{"formula": "film of Ir(001) on HfGeO4(001)", "xc": "ML-r2SCAN+rVV10 with HSE06 band edges", "electron barrier height [eV]": 2.46}
{"formula": "TlSrP3O9", "sg": "P-6c2, #188", "xc": "ML-HSE06 hybrid DFT", "predicted band-gap energy [eV]": 5.97}
{"formula": "GaVF3 (gallium vanadium fluoride)", "sg": "P4_2/mmc, #131", "case": "(111) slab, from the bulk band edges", "xc": "ML-HSE06 hybrid DFT", "E_vac − E_VBM [eV]": 4.48}
{"formula": "Cr3Ta gate electrode on amorphous Al2O3, interfacial oxygen 2 nm⁻²", "xc": "ML-r2SCAN meta-GGA", "remark": "a learned potential made the glass; this method failed a lab check", "effective metal work function [eV]": 4.08}